# Approximate values from a learned model for real and hypothetical materials (not simulated directly)

* monoclinic Al3C4 (C2/m): ML-r²SCAN lowest plasmon energy ħω_pl 3.5 eV
* cubic Sc2CoAl8 (I213): ML-r²SCAN lowest plasmon energy ħω_pl 16.0 eV
* orthorhombic Ca2AgBaN2 (Pmmm): ML-r²SCAN lowest plasmon energy ħω_pl 4.2 eV
* tetragonal SbLaZr (I4mm): ML-r²SCAN lowest plasmon energy ħω_pl 13.8 eV
* trigonal Ca3FePd2Ru3 (P-3m1): ML-r²SCAN lowest plasmon energy ħω_pl 9.0 eV
* rhombohedral Ba3Hf7Mg4Al7As3 (R-3m): ML-r²SCAN lowest plasmon energy ħω_pl 13.2 eV
* rhombohedral Ti2PdAlH6 (R-3): ML-r²SCAN lowest plasmon energy ħω_pl 14.6 eV
* tetragonal La2Zn2Pb (P4/mbm): ML-r²SCAN lowest plasmon energy ħω_pl 12.1 eV